Estimated by a model fitted to DFT

## fluorite CaF2, B–Cu defect pair (B_Ca–Cu_Ca)
ML-predicted hybrid DFT (HSE06) results
remark: shallow levels aren't counted
(3−/4−) charge transition level above the VBM: 9.15 eV

## monoclinic ZrO2, Te–H defect pair (Te_O–H_i)
ML-estimated hybrid DFT (HSE06) results
remark: shallow levels aren't counted
(7+/5+) charge transition level above the VBM: 0.51 eV

## diamond cubic Si, Te–Cr defect pair (Te_Si–Cr_i)
estimated hybrid DFT (HSE06) results
remark: shallow levels aren't counted
(1+/0) charge transition level below the CBM: 0.04 eV

## w-AlN, Mg–P defect pair (Mg_Al–P_Al)
ML-estimated hybrid DFT (HSE06) results
remark: shallow levels aren't counted
(1−/3−) charge transition level above the VBM: 5.42 eV